compound, space group, method, ε_2 at 3 eV excluding the intraband (Drude) term
Sr3Ca10La2Cu45, "P3m1, no. 156", ML-r²SCAN, 7.65
Y2Bi2SeS3, "Pm-3m, no. 221", ML-r²SCAN, 7.72
Ba4TiO, "Cmcm, no. 63", ML-r²SCAN, 4.50
Hf3Zr2TaTi18, R-3m, ML-r²SCAN, 16.5
PrCu2Si2, "I4/mmm, no. 139", ML-r²SCAN, 14.0
CaAg5P2, "Immm, no. 71", ML-r²SCAN, 11.4
Y5Sc4SnPt3Rh8, "P21/m, no. 11", ML-r²SCAN, 12.4
La3Zn3Si8Ir12, "Immm, no. 71", ML-r²SCAN, 13.7
Sr2MgBiN, "P4/mmm, no. 123", ML-r²SCAN, 11.0
Ca3Mn3Fe2Ni2Au4, "C2/m, no. 12", ML-r²SCAN, 9.8
Y2Nb3Ga2, "Pm, no. 6", ML-r²SCAN, 15.3
YRhZnGe2, "I-4m2, no. 119", ML-r²SCAN, 12.8
ZrMgCSb, "P-6m2, no. 187", ML-r²SCAN, 10.0
La3Si, "Pnma, no. 62", ML-r²SCAN, 11.1
La2YBi3, I4/mmm, ML-r2SCAN+rVV10, 13.1
CrBPt7Rh, "P41212, no. 92", ML-r²SCAN, 13.8
LaCuCa2, R-3m, ML-r²SCAN, 4.36
Cu2Ni3Mn2, "Cmcm, no. 63", ML-r²SCAN, 13.8
Ba2PtAs2, "C2/m, no. 12", ML-r2SCAN+rVV10, 7.9
Sc2FePt2Zn, "Ibam, no. 72", ML-r²SCAN, 12.6
Pd7Sn, "Fm-3m, no. 225", ML-r²SCAN, 10.5
V10TeSeO8F4, "I4mm, no. 107", ML-r²SCAN, 3.86
ThPdAlGe2, "I-4m2, no. 119", ML-r²SCAN, 16.3
ErPt2Si2, I4/mmm, ML-r²SCAN, 9.8